Surrogate-model predictions

* indium monophosphide, Fe atom occupying an In lattice site paired with a Sn atom occupying an In lattice site: ML-estimated HSE06 hybrid DFT complex binding energy (Fe_In¹⁻ + Sn_In¹⁺ → (Fe_In-Sn_In)⁰, energy released on pairing) 0.29 eV
* rhombohedral lanthanum aluminium oxide, S atom occupying an O lattice site paired with a H interstitial: surrogate HSE06 hybrid DFT complex binding energy (S_O⁴⁺ + Hᵢ¹⁺ → (S_O-Hᵢ)⁵⁺, energy released on pairing) -0.23 eV
* cubic Y2O3 (Ia-3), Te on O's site next to interstitial H: ML-predicted HSE06 hybrid DFT complex binding energy (E_F = E_v + E_g/2, energy released on pairing) 0.49 eV
* magnesium monoxide, In atom occupying a Mg lattice site paired with a Cr interstitial: surrogate HSE06 hybrid DFT complex binding energy (In_Mg⁰ + Crᵢ⁰ + e⁻ → (In_Mg-Crᵢ)¹⁻, energy released on pairing) 0.78 eV
* Si2N2O (Cmc21), La on Si's site next to interstitial Cr: ML-HSE06 hybrid DFT complex binding energy (La_Si⁰ + Crᵢ¹⁺ → (La_Si-Crᵢ)¹⁺, energy released on pairing) 2.07 eV
* elemental silicon, substitutional Zn atom paired with a Cl interstitial: ML-estimated HSE06 hybrid DFT complex binding energy (p-type limit, E_F = E_v, energy released on pairing) 1.23 eV
* β-trisilicon tetranitride (P6₃/m), Ca atom occupying a Si lattice site paired with a Ge atom occupying a Si lattice site: surrogate HSE06 hybrid DFT complex binding energy (Ca_Si²⁻ + Ge_Si⁰ → (Ca_Si-Ge_Si)²⁻, energy released on pairing) -0.05 eV
* hafnon (hafnium(IV) silicate), C atom occupying a Hf lattice site paired with a Zr atom occupying a Si lattice site: surrogate HSE06 hybrid DFT complex binding energy (C_Hf²⁺ + Zr_Si⁰ → (C_Hf-Zr_Si)²⁺, energy released on pairing) 1.34 eV